Estimated by a model fitted to DFT

estimated r²SCAN+rVV10 gives a film of Fm$\bar{3}$m LaSe(100) on Pm$\bar{3}$m VIr$_3$(100) a work of separation (WoS) of 2.71 J m-2.

estimated r²SCAN+rVV10 gives Fm-3m HoS(100) on I4/mcm CuAl2(211) a work of separation (WoS) of 1.47 J m-2.

estimated r²SCAN+rVV10 predicts that a film of C2/m TaAs$_2$(10$\bar{1}$) on P6/mmm FeSn(10$\bar{1}$0) has a work of separation (WoS) of 1.7 J m-2.

estimated r²SCAN+rVV10 gives I4/mcm Ta5Si3(211) on Im-3m Mo(110) a work of separation (WoS) of 4.87 J m-2.

estimated r²SCAN+rVV10 predicts that a film of P4/nmm WO$_3$(001) on Pm$\bar{3}$m SrTiO$_3$(100) has a work of separation (WoS) of 0.54 J m-2.

estimated r²SCAN+rVV10 predicts that a film of Fm$\bar{3}$m Pb(110) on Fm$\bar{3}$m LiBr(100) (remark: this method failed a lab check: work of separation) has a work of separation (WoS) of 0.28 J m-2.

estimated r²SCAN+rVV10 predicts that Al(111) on Si-ended La2SiO5(010) (X1 oxyorthosilicate structure) (remark: this method failed a lab check: a work of adhesion's change between two substrates) has an interfacial cleavage energy of 1.04 J m-2.

estimated r²SCAN+rVV10 gives a film of P$\bar{4}$m2 CdZnTe$_2$(112) [zincblende (110)] on P4$_2$/mnm TiO$_2$(110) a work of separation (WoS) of 0.6 J m-2.

estimated r²SCAN+rVV10 predicts that a film of Im$\bar{3}$m Mo(110) on P6$_3$/mmc Sr(10$\bar{1}$1) has a work of separation (WoS) of 2.14 J m-2.

estimated r²SCAN+rVV10 gives a film of P4$_2$/mnm CoGa$_3$(001) on Fd$\bar{3}$m TiW(100) [bcc (100)] a work of separation (WoS) of 4.03 J m-2.

estimated r²SCAN+rVV10 gives Rb₂PtCl₆(111) [Fm3̄m] grown on Ge(111) [Fd3̄m] a work of separation (WoS) of 0.56 J m-2.

estimated r²SCAN+rVV10 predicts that the V(110)/Nb$_2$O$_5$(111) interface (remark: this method failed a lab check: a work of adhesion's change between two substrates) has an interfacial cleavage energy of 3.29 J m-2.

estimated r²SCAN+rVV10 gives a film of Pm$\bar{3}$m NbRh$_3$(110) on P6/mmm LaZn$_5$(0001) a work of separation (WoS) of 3.92 J m-2.

estimated r²SCAN+rVV10 gives a film of Pnnm CuSe$_2$(010) on P2$_1$/m ZrS$_3$(001) (remark: this method failed a lab check: work of separation) a work of separation (WoS) of 0.31 J m-2.

estimated r²SCAN+rVV10 gives Fd-3m NdMg2(111) on Fd-3m Fe3O4(111) a work of separation (WoS) of 3.4 J m-2.

estimated r²SCAN+rVV10 predicts that a film of R$\bar{3}$m CuRhO$_2$(01$\bar{1}$2) on Fm$\bar{3}$m CrN(100) has a work of separation (WoS) of 2.99 J m-2.

estimated r²SCAN+rVV10 predicts that P-3m1 CaMg2N2(0001) on Fm-3m Rb2PtCl6(111) has a work of separation (WoS) of 0.65 J m-2.

estimated r²SCAN+rVV10 predicts that Pm-3n Nb3Ge(110) on P21/m PbTi3O7(100) (remark: this method failed a lab check: work of separation) has a work of separation (WoS) of 2.23 J m-2.

estimated r²SCAN+rVV10 gives a film of P6/mmm ThNi$_2$(10$\bar{1}$0) on P2$_1$/m HfTe$_3$(001) a work of separation (WoS) of 2.08 J m-2.

estimated r²SCAN+rVV10 predicts that I4/mcm W5Si3(110) on Cmcm BaPd(010) has a work of separation (WoS) of 1.81 J m-2.

estimated r²SCAN+rVV10 predicts that a film of Fm$\bar{3}$m Co$_2$FeAl(110) on F$\bar{4}$3m SiGe(110) (remark: this method failed a lab check: work of separation) has a work of separation (WoS) of 3.19 J m-2.

estimated r²SCAN+rVV10 gives a film of P2$_1$3 PdGa(100) on P4/mbm YB$_4$(001) a work of separation (WoS) of 2.77 J m-2.

estimated r²SCAN+rVV10 predicts that R-3m Y2C(0001) on P6/mmm NbAu2(10-11) has a work of separation (WoS) of 3.29 J m-2.

estimated r²SCAN+rVV10 gives P4/mmm CoPt(001) on I4/mmm Sr3Ti2O7(001) (remark: this method failed a lab check: work of separation) a work of separation (WoS) of 0.73 J m-2.